ML-r²SCAN predicts that NaNb8In (Pmma) has a plasma frequency ωp of 3.56 eV. ML-r²SCAN predicts that La5Au2Ga (I4/mcm) has a plasma frequency ωp of 2.18 eV. ML-r²SCAN gives Sr3Co2SiGeC2 (Pmmm) a plasma frequency ωp of 2.73 eV. ML-r²SCAN predicts that ScZnV4 (P-4m2) has a plasma frequency ωp of 2.18 eV. ML-r²SCAN+rVV10 predicts that SrCaPtAl (R3m) has a plasma frequency ωp of 4.09 eV. ML-r²SCAN gives UAl3SnGe3Os (P63mc) a plasma frequency ωp of 2.01 eV. ML-r²SCAN predicts that GdLa3Si8 (P-4m2) has a plasma frequency ωp of 3.69 eV. ML-r²SCAN predicts that SnPd7 (I4/mmm) has a plasma frequency ωp of 4.20 eV.